Crystal  Space group  Method  Remark  Result
Co11SiY  #44  ML-DFT-PBEsol  -  rigidity modulus 79 GPa
BrO4WY  #7  ML-r2SCAN+U  -  bulk modulus B_0 67 GPa
junction between YInO3 and NaTaO3, (001) orientation, at the in-plane lattice constant of SrTiO3  -  an ML model of a dielectric-dependent hybrid + spin-orbit coupling  this method failed a lab check  valence-band offset (YInO3 minus NaTaO3) 0.5 eV
Br6ClNb3S  #2  ML-r2SCAN+rVV10  -  m_h 7 m₀
KTe2Tl  #12  ML-r2SCAN+rVV10  without LO-TO splitting  maximum zone-center phonon frequency (no LO-TO splitting) 150 cm⁻¹
InTe (110)/Mg3Nb6O11 (11-20) interface  -  ML-r2SCAN+rVV10 with HSE06 band edges  this method failed a lab check  n-SBH 0.6 eV
HfCoIrGa  F-43m  ML-DFT (r2SCAN)  -  ħω_p 3.5 eV
GaMnY  #62  ML-DFT (r2SCAN)  -  estimated bandgap energy 0.0 eV
ordered Cs0.5Rb0.5CuS  #11  ML-GW (G₀W₀@r2SCAN)  -  estimated bandgap energy 3.0 eV
junction between Al0.5625Ga0.4375As0.875Sb0.125 and AlP, (001) orientation, at the in-plane lattice constant of GaAs  -  ML-HSE06 + spin-orbit coupling  this method failed a lab check  conduction-band offset (AlP minus Al0.5625Ga0.4375As0.875Sb0.125) -0.6 eV
Ga4Si3Sr  #123  ML-DFT (r2SCAN)  -  formation energy -0.1 eV/atom
cubic C (110) on a TaP (001) substrate  -  ML-r2SCAN+rVV10  this method failed a lab check  work of separation per unit area 5.5 J/m²
KUInPbS4  P-1  ML-r2SCAN+rVV10  -  isotope-pure κ_ph at T = 300 K, averaged over directions (BTE, r2SCAN) 0.9 W/m·K
a-Fe–Sr–Co–B (53 at.% Fe, 29 at.% Sr, 9 at.% Co and 9 at.% B)  -  ML-DFT (r2SCAN)  a learned potential made the glass; the modulus is about 15% above a fully relaxed glass's  Young modulus 45 GPa
MoPdZr2  #123  ML-DFT (r2SCAN)  -  formation energy -0.4 eV/atom
P-3m1 CaI2(0001) on Im-3m Cr(100)  -  ML-r2SCAN+rVV10  this method failed a lab check  work of separation per unit area 0.5 J/m²